# Predictions of a model fitted to DFT for real and hypothetical materials

## Au(110) contact to ML ZrS2
ML-r2SCAN+rVV10 results
unrelaxed work of separation: 0.82 J/m²

## Ba2Mn2Cr3Sb5O22 in P21/c, monoclinic
ML-r2SCAN+U results
mean electron effective mass: 4.3 m_e

## NaBiO2 in Cc, monoclinic, Na vacancy (V_Na)
ML-r2SCAN+rVV10 with HSE06 band edges results
remark: further charges may be stable
transition level above valence band (+1/0): 0.17 eV

## a-Co0.56Hf0.13B0.17P0.14
ML-r²SCAN results
remark: a learned potential made the glass
formation energy: -0.30 eV/atom